Properties predicted by machine learning for real and hypothetical materials (not calculations)

With ML-r2SCAN+rVV10, we obtain for triclinic Pb₂SeCl₂ [P-1] an electron effective mass of 0.45 m_e. Calculations on monoclinic C₈H₁₃F₂N₃O₃As [P2₁] with ML-r2SCAN+rVV10 yield an electron effective mass of 10.8 m_e.